{"formula": "BrCuS2", "sg": "P21/c", "xc": "ML-hybrid DFT (HSE06)", "predicted band-gap energy [eV]": 1.80}
{"formula": "Cs3VF6", "sg": "P21/c", "xc": "ML-r2SCAN+U", "effective mass of holes [m_e]": 48}
{"formula": "NiLu2S4", "sg": "C2/m", "case": "Lu and Ni on each other's sites, charge: 0", "xc": "ML-DFT (r2SCAN)", "formation energy of a close antisite pair [eV]": 1.28}
{"formula": "Ca6CoLiO24Se8", "sg": "I-4", "xc": "ML-hybrid DFT (HSE06)", "electronic dielectric constant": 3.09}
{"formula": "BaCs2O4Si", "sg": "P21/c", "case": "(011)-oriented surface", "xc": "ML-DFT (r2SCAN)", "E_vac − E_VBM [eV]": 3.10}
{"formula": "Gd3Cu5", "sg": "R-3", "xc": "ML-r2SCAN, quasi-harmonic to first order", "r²SCAN orientation-averaged coefficient of linear thermal expansion at room temperature [ppm/°C]": 14.5}
{"formula": "boron monoxide (BO)", "sg": "Pnnm", "case": "(110)-oriented surface", "xc": "ML-RPBE", "energy of sulfur adsorption with the revised Perdew–Burke–Ernzerhof (RPBE) functional [eV]": 0.58}
{"formula": "CMgZr2", "sg": "P63/mmc", "xc": "ML-DFT (r2SCAN)", "electrical resistivity at 300 K [uOhm cm]": 27.0}
{"formula": "amorphous Ba50B50 oxynitride with 17% N", "xc": "ML-r2SCAN+rVV10", "remark": "a learned potential made the glass", "formation energy relative to the pure elements [eV/atom]": -2.66}
{"formula": "Ba2IrO3", "sg": "R3m", "xc": "ML-DFT (r2SCAN)", "shear elastic modulus [GPa]": 37.2}
{"formula": "Mg6S8Zr", "sg": "Fm-3m", "xc": "ML-DFT (r2SCAN)", "predicted band-gap energy [eV]": 2.46}
{"formula": "AgAsNNd2", "sg": "P21/m", "xc": "ML-DFT (r2SCAN)", "remark": "4f levels left out", "predicted band-gap energy [eV]": 0.00}